Learned estimates of DFT results for known or invented materials (not simulated directly).

Within ML-DFT-r2SCAN, a dilute solid solution of copper in Mn in P6$_3$/mmc is found to have an impurity solution energy relative to its pure element of 0.0 eV. Within ML-DFT-r2SCAN, Y$_5$Mg$_4$In$_3$Fe$_6$P$_2$ in Pmma is found to have a formation energy from the elements of -0.4 eV atom⁻¹. Within ML-DFT-r2SCAN, Sr$_{11}$V$_9$AgO$_{34}$ in C222 is found to have a m$_h$* of 15 m_0. F-43m CdTe(110) on Fd-3m Ge(110), fit 2 was studied in ML-r2SCAN+rVV10 with HSE06 band edges, where its band offset VBM(CdTe) − VBM(Ge) equals -1.1 eV. AgMg$_2$AlTe$_4$ in Pmn2$_1$ was studied in ML-DFT-r2SCAN, where its estimated band gap E$_g$ equals 2.4 eV. two-layer PdCl$_2$ was studied in ML-r2SCAN+rVV10 (remark: this method failed a lab check), where its energy per unit area required to separate the layers equals 0.26 J/m². Within ML-r2SCAN+U+rVV10, YGa$_3$Cu$_3$Ni$_6$O$_{24}$ in P$\bar{3}$1m is found to have a formation energy from the elements of -1.1 eV atom⁻¹. Sc$_2$CuN (010) in Cmcm was studied in ML-DFT-r2SCAN, where its surface energy σ equals 1.5 J/m². P42/mnm GeO2(100) on Cmcm InBr(010) was studied in ML-r2SCAN+rVV10 with HSE06 band edges, where its band offset VBM(GeO$_2$) − VBM(InBr) equals -4.0 eV. Within ML-DFT-r2SCAN, In$_{24}$CoB$_7$N$_{32}$ in P1 is found to have an ε$_{elec}$ from r2SCAN of 7.7. Within ML-r2SCAN with HSE06 band edges, Nb$_3$Os on an AlGaN$_2$(000$\bar{1}$) substrate (remark: this method failed a lab check) is found to have an n-type SBH of 1.7 eV. melt-quenched amorphous HfSrO$_x$N$_y$ (Hf:Sr = 65:35, O:N = 53:47) was studied in ML-r2SCAN+rVV10 (remark: a learned potential made the glass), where its dens. equals 7.7 g/cm^3.